Predictions of a model fitted to DFT for materials that may not exist (not first-principles results).

Calculations on AgCd₂AlS₄ (Cmmm) with ML-r2SCAN+rVV10 yield an elastic anisotropy index Aᵁ of 0.33. Calculations on In3TlP4 (P-43m) with ML-DFT-r2SCAN yield an elastic anisotropy index Aᵁ of 0.67. With ML-DFT-r2SCAN, we obtain for Al12Cu4TePt5 (Immm) an elastic anisotropy index Aᵁ of 0.42. With ML-DFT-r2SCAN, we obtain for Ca4AuSn3 (Pmm2) an elastic anisotropy index Aᵁ of 0.63. Calculations on Hf₂NbB (Cmcm) with ML-DFT-r2SCAN yield an elastic anisotropy index Aᵁ of 0.245. With ML-r2SCAN+rVV10, we obtain for C₈H₁₀F₂O₄Pb₂ (P2₁/c) an elastic anisotropy index Aᵁ of 1.59. Calculations on Ca₁₀Ge₆F (I-42m) with ML-DFT-r2SCAN yield an elastic anisotropy index Aᵁ of 0.228. Calculations on Np₃P₆H₂₄C₃N₆O₃₄ (P1) with ML-r2SCAN+rVV10 yield an elastic anisotropy index Aᵁ of 1.80. Calculations on BaS2O7 (P-1) with ML-DFT-r2SCAN yield an elastic anisotropy index Aᵁ of 4.0. With ML-r2SCAN+U, we obtain for Ba₃O₄ (Cmmm) an elastic anisotropy index Aᵁ of 0.53. Calculations on Mg₂Sc₃ZnCu₂Ag₄ (P-4m2) with ML-DFT-r2SCAN yield an elastic anisotropy index Aᵁ of 1.80. Calculations on La₄N₂Te₃ (C2/m) with ML-r2SCAN+rVV10 yield an elastic anisotropy index Aᵁ of 1.37. With ML-DFT-r2SCAN, we obtain for SrPd₂Ge (P6₃/mmc) an elastic anisotropy index Aᵁ of 1.30. With ML-DFT-r2SCAN, we obtain for Y₂Ni₂Si₂AlN (P4mm) an elastic anisotropy index Aᵁ of 0.254. Calculations on P₁₁F₁₀Cu₂I₂N₂S (P-1) with ML-r2SCAN+rVV10 yield an elastic anisotropy index Aᵁ of 3.4. Calculations on ScIn₂ (P-1) with ML-DFT-r2SCAN yield an elastic anisotropy index Aᵁ of 0.55. Calculations on CeTa₃Sn₂Rh₂W₂ (P3m1) with ML-DFT-r2SCAN yield an elastic anisotropy index Aᵁ of 0.132. Calculations on Sr₂Ag₂Sn₂S₄O₃ (Cmc2₁) with ML-r2SCAN+rVV10 yield an elastic anisotropy index Aᵁ of 0.50. Calculations on HfMn₂Ge (Cmcm) with ML-DFT-r2SCAN yield an elastic anisotropy index Aᵁ of 0.44. With ML-r2SCAN+rVV10, we obtain for AuTeS₂ (Pmn2₁) an elastic anisotropy index Aᵁ of 4.0. Calculations on Sr₂Pt₃TiAs₄ (P-4m2) with ML-DFT-r2SCAN yield an elastic anisotropy index Aᵁ of 0.208. With ML-DFT-r2SCAN, we obtain for Pd₁₆Cu₇ (I-43m) an elastic anisotropy index Aᵁ of 0.73. Calculations on Cu2GaAlO4 (R-3m) with ML-DFT-r2SCAN yield an elastic anisotropy index Aᵁ of 3.2. With ML-DFT-r2SCAN, we obtain for Mg5Zr3 (P4/mmm) an elastic anisotropy index Aᵁ of 2.65.